compound & symmetry & case & functional & formation energy of a pair of neighbouring anti-site defects [eV] \\
\hline
orthorhombic W2RuIr5 & Amm2, orthorhombic & single W ↔ Ru site swap, charge: 0 & ML-DFT (r2SCAN) & 0.1 \\
hexagonal MgPdY & P-62m, hexagonal & single Y ↔ Mg site swap, charge: 0 & ML-DFT (r2SCAN) & 0.8 \\
CdP & Pbca & P and Cd on each other's sites, charge: 0 & ML-DFT (r2SCAN) & 2.8 \\
tetragonal Li3Pd2H7 & I4/mmm, tetragonal & single Pd ↔ H site swap, charge: 0 & ML-DFT (r2SCAN) & 1.4 \\
orthorhombic BaSrMg4IrPt5 & Cmcm, orthorhombic & single Mg ↔ Ir site swap, charge: 0 & ML-DFT (r2SCAN) & 0.9 \\
rhombohedral strontium carbodiimide & R-3m, rhombohedral & single C ↔ N site swap, charge: 0 & ML-DFT (r2SCAN) & 3.1 \\
monoclinic Mn21Al7CoO48 & P2, monoclinic & single Co ↔ Al site swap, charge: 0 & ML-r2SCAN+U & 0.1 \\
cubic ScHf & Pm-3m, cubic & single Hf ↔ Sc site swap, charge: 0 & ML-DFT (r2SCAN) & 0.3 \\
orthorhombic NbNiSe5 & Cmcm, orthorhombic & single Nb ↔ Ni site swap, charge: 0 & ML-r2SCAN+rVV10 & 2.4 \\
tetragonal Ga3AlP4 & I-42m, tetragonal & single Al ↔ Ga site swap, charge: 0 & ML-DFT (r2SCAN) & 0.0 \\
cubic Sc2MoGa & Fm-3m, cubic & single Mo ↔ Ga site swap, charge: 0 & ML-DFT (r2SCAN) & 0.9 \\
trigonal silver bismuth disulfide & P-3m1, trigonal & single Ag ↔ Bi site swap, charge: 0 & ML-DFT (r2SCAN) & 0.7 \\
C44H32 & P-1 & C and H on each other's sites, charge: 0 & ML-DFT (r2SCAN) & 0.7 \\
rhombohedral Cu3MgFe2Pt8 & R-3m, rhombohedral & single Cu ↔ Fe site swap, charge: 0 & ML-r2SCAN+U & -0.1 \\
tetragonal TaV2Ir & P4_2/mmc, tetragonal & single V ↔ Ir site swap, charge: 0 & ML-DFT (r2SCAN) & 0.9 \\
hexagonal Tc2CP & P6_3/mmc, hexagonal & single C ↔ P site swap, charge: 0 & ML-DFT (r2SCAN) & 2.9 \\